## BaZnInSi2 in Imm2
ML-DFT (r2SCAN) results
estimated energy gap including spin-orbit interaction: 0.00 eV

## MnO$_6$Sr$_2$Ta in P2$_1$/c
ML-r2SCAN+U shifted to the HSE06 gap results
direct absorption edge (α = 10 μm⁻¹): 3.53 eV

## Au$_2$OY$_4$ in I4/mmm
ML-DFT (r2SCAN) results
elastic stiffness C33: 142 GPa

## amorphous Ti$_{0.63}$Si$_{0.17}$Ta$_{0.13}$Y$_{0.07}$O$_{2.03}$
ML-r2SCAN+rVV10 results
remark: a learned potential made the glass
mean cationic coordination number ⟨CN⟩: 5.38

## TaFe3Ga in P21/m
ML-DFT (r2SCAN) results
maximum on-site magnetic moment: 2.69 Bohr magnetons

## As$_3$F$_2$O$_{24}$V$_3$Zn$_{10}$ in P-6
ML-r2SCAN shifted to the HSE06 gap results
Abbe number (ν$_d$): 30.1

## HfSn$_4$Zr$_3$ in P4/mmm
ML-DFT (r2SCAN) results
average acoustic velocity: 2.62 km/s

## CuAu4Zn5 in P4/mmm
ML-DFT (r2SCAN) results
volume-normalised absorption cross-section of a small spherical particle in water over 700–1350 nm: 1.11 μm²/μm³

## Ag$_2$GeMgS$_4$ in I-42m, 300 K
ML-DFT (r2SCAN) results
phononic part of the thermal conductivity: 0.97 W/(m·K)

## As$_2$BaIr in Cmcm
ML-r2SCAN+rVV10 results
450 nm reflectance: 38.7 %

## La$_2$PbS$_4$ in Pnma
ML-DFT (r2SCAN) results
α$_e$: 30.2 Å³ per formula unit

## F$_8$Rb$_2$Te in Imm2
ML-DFT (r2SCAN) results
maximum phonon wavenumber: 685 cm⁻¹